Rough figures, taken from calculations and perturbed at random

approximate HSE06 gives C incorporated on the Si sublattice adjacent to N incorporated on the O sublattice (C_Si–N_O) in low quartz (SiO2) a binding energy for Fermi level in the middle of the gap (energy cost of separating the pair) of 0.98 eV.
approximate HSE06 gives Mg on Hf's site next to Mg on Hf's site in HfO2 (Pca21) (remark: the host may rearrange around Mg_Hf–Mg_Hf(0); the host may rearrange around Mg_Hf(0)) a binding energy for Mg_Hf^{0} + Mg_Hf^{0} -> (Mg_Hf-Mg_Hf)^{0} (energy cost of separating the pair) of 1.64 eV.
approximate HSE06 gives B incorporated on the Si sublattice adjacent to a Si vacancy (B_Si–V_Si) in beta-SiC (remark: B_Si–v_Si can rearrange into a lower defect; v_Si can rearrange into a lower defect) a binding energy for B_Si^{-} + V_Si^{-} -> (B_Si-V_Si)^{2-} (energy cost of separating the pair) of 0.31 eV.
approximate HSE06 gives Hf on Al's site next to Mg on Al's site in wurtzite AlN (P63mc) a binding energy for Hf_Al^{+} + Mg_Al^{-} -> (Hf_Al-Mg_Al)^{0} (energy cost of separating the pair) of 0.47 eV.
approximate HSE06 gives C incorporated on the N sublattice adjacent to P incorporated on the Si sublattice (C_N–P_Si) in beta-Si3N4 a binding energy for C_N^{-} + P_Si^{-} -> (C_N-P_Si)^{2-} (energy cost of separating the pair) of 0.31 eV.
approximate HSE06 predicts that Te incorporated on the As sublattice adjacent to Zn incorporated on the Ga sublattice (Te_As–Zn_Ga) in ZB GaAs has a binding energy for neutral pair from neutral constituents (energy cost of separating the pair) of 1.69 eV.
approximate HSE06 predicts that Mn incorporated on the Ga sublattice adjacent to a Be interstitial (Mn_Ga–Be_i) in wurtzite GaN (P63mc) has a binding energy for neutral pair from neutral constituents (energy cost of separating the pair) of 3.53 eV.
approximate HSE06 predicts that a substitutional N dopant adjacent to a Ni interstitial (N_Si–Ni_i) in diamond cubic Si (remark: the host may rearrange around N_Si–Ni_i(-1)) has a binding energy for Fermi level at the conduction band minimum (energy cost of separating the pair) of 1.12 eV.
approximate HSE06 predicts that N incorporated on the O sublattice adjacent to Zr incorporated on the In sublattice (N_O–Zr_In) in c-In2O3 has a binding energy for N_O^{-} + Zr_In^{+} -> (N_O-Zr_In)^{0} (energy cost of separating the pair) of 0.26 eV.
approximate HSE06 predicts that a substitutional B dopant adjacent to a substitutional Be dopant (B_C–Be_C) in cubic diamond (C) has a binding energy for B_C^{-} + Be_C^{+} -> (B_C-Be_C)^{0} (energy cost of separating the pair) of 1.93 eV.